Machine-learning estimates, not calculations

1. tetragonal SrTiO3, substitutional Zr on the Sr site adjacent to N substituting for O: estimated HSE06 neutral binding energy 2.08 eV
2. cubic BN, Ti_B-V_N pair: ML-HSE06 binding energy (positive if they attract) (Ti_B(0) + v_N(0) → Ti_B–v_N(0)) 4.66 eV
3. ferroelectric orthorhombic HfO2, Al on Hf's site next to Lu on Hf's site: ML-predicted HSE06 energy gain upon Al_Hf(+1) + Lu_Hf(0) → Al_Hf–Lu_Hf(+1) 1.28 eV
4. bulk 2H-WSe2, one Ta atom in place of a host W atom in the first coordination shell of the Al_W substitutional defect: ML-HSE06 equilibrium binding energy at mid-gap -0.61 eV
5. silicon, F interstitial immediately neighbouring Li on the Si sublattice: ML-estimated HSE06 binding energy (positive if they attract) (Fermi level at the valence band's top) 1.69 eV
6. wurtzite GaN, Al_Ga-Y_Ga pair: ML-predicted HSE06 fixed-charge binding energy for Al_Ga(0) + Y_Ga(0) → Al_Ga–Y_Ga(0) 0.03 eV
7. α-Ge, substitutional P neighboring a vanadium interstitial: ML-estimated HSE06 association energy for EF at midgap (positive means attraction) -0.03 eV
8. ZB InP, N on P's site next to a vacancy of In: ML-estimated HSE06 energy gain upon N_P(0) + v_In(0) + h⁺ → N_P–v_In(+1) 0.28 eV